Estimates, from a fitted model

# ML-estimated enthalpy of formation [eV atom⁻¹]; ML-estimated polycrystalline bulk modulus [GPa]
K2GeI6 | -0.89 13
Ni3BiSI6Br | -0.38 19
Mo(IO)2 | -1.17 22
MnFe13P6O30 | -2.06 130
ScI3 | -1.40 14
Sr2Zn17 | -0.20 70
CoAu5 | 0.08 160
Nb0.103Ta0.927Se2 | -0.91 48
Te3MoO8 | -1.34 46
CrAl | -0.16 120
GaBi6PO13 | -1.62 73
AlNi2 | -0.49 170
GdAgF4 | -3.27 80
ZrSi3 (space group I4/mmm, no. 139) | -0.54 120
Ba2TeRu2O8 | -1.95 74
Cs2LiSmCl6 | -2.49 22
cesium tetrafluorobromate (CsBrF4) | -1.71 13
YIn4 | -0.39 55
CoCl | -0.71 30
CsGe3Pb3BrO12 | -1.54 54
Y11Ge10 | -0.98 90
NbPb3 | 0.04 64
Ag3Al2(TaO4)3 | -2.52 160
NaH2NO3 | -0.90 20
Ba4P2O | -1.63 42
SrRb2Br4 | -2.23 16
KBH2CO5 | -1.83 29
HfB4PdS9 | -0.78 37
Sr2Ti9Si5 | -0.60 100
barium zirconium selenide (BaZrSe3) | -1.89 61
Sr6Ca7H26 | -0.62 44